Estimates for ideal, clean interfaces

zirconium(0001) on an yttrium orthoaluminate (001) substrate by estimated r2SCAN+rVV10 (remark: this method failed a lab check: a work of adhesion's change between two substrates) -> reversible work per unit area to separate the interface into two free surfaces 2.4 J/m^2
film of cubic lead telluride (111) on tetragonal praseodymium oxytelluride (101) by estimated r2SCAN+rVV10 -> work per unit area to separate the interface into two free surfaces 0.6 J/m^2
I41/amd WB(001) on Fm-3m HoS(100) by estimated r2SCAN+rVV10 -> work per unit area to separate the interface into two free surfaces 2 J/m^2
Al(001) on MoC(10−11) (tungsten carbide structure) by estimated r2SCAN+rVV10 (remark: this method has passed no lab check, and failed one on pairs that react) -> reversible work per unit area to separate the interface into two free surfaces 3.4 J/m^2
film of orthorhombic hafnium monosilicide (210) on FeB-type zirconium monogermanide (010) by estimated r2SCAN+rVV10 -> work per unit area to separate the interface into two free surfaces 2.7 J/m^2
film of monoclinic niobium triselenide (001) on rhombohedral indium monoselenide (0001) by estimated r2SCAN+rVV10 (remark: this method failed a lab check: work of separation) -> work per unit area to separate the interface into two free surfaces 0.3 J/m^2
Fm-3m Au(111) on F-43m BAs(111)B by estimated r2SCAN+rVV10 (remark: this method failed a lab check: work of separation) -> work per unit area to separate the interface into two free surfaces 2.1 J/m^2
film of FeB-type zirconium monogermanide (110) on bct indium(110) by estimated r2SCAN+rVV10 -> work per unit area to separate the interface into two free surfaces 1.6 J/m^2
film of cubic trimolybdenum silicide (100) on L12-ordered CuAu3(100) by estimated r2SCAN+rVV10 -> work per unit area to separate the interface into two free surfaces 3.7 J/m^2
cerium(001) on a zinc tungstate (010) substrate by estimated r2SCAN+rVV10 (remark: this method failed a lab check: a work of adhesion's change between two substrates) -> reversible work per unit area to separate the interface into two free surfaces 2.4 J/m^2
Pm-3m FeNi3(111) on F-43m CdSe(111)A by estimated r2SCAN+rVV10 (remark: this method failed a lab check: work of separation) -> work per unit area to separate the interface into two free surfaces 1.7 J/m^2
P4/mmm Sr2Nb5O9(001) on I4/mcm Fe2B(101) by estimated r2SCAN+rVV10 -> work per unit area to separate the interface into two free surfaces 2.1 J/m^2